# ML estimates

We ran ML-r2SCAN on ZrTa$_{5}$Nb$_{6}$ [Immm] and found that its average sound velocity is 2.10 km s⁻¹.
We ran ML-r2SCAN on La$_{2}$CoAu$_{8}$ [P4/mmm] and found that its average sound velocity is 1.54 km s⁻¹.
When Sr$_{5}$Zn$_{4}$ [C2/m] is calculated with ML-r2SCAN, the average sound velocity is 1.52 km s⁻¹.
When C$_{7}$H$_{7}$NO$_{5}$U [P-1] is calculated with ML-r2SCAN+rVV10, the average sound velocity is 2.01 km s⁻¹.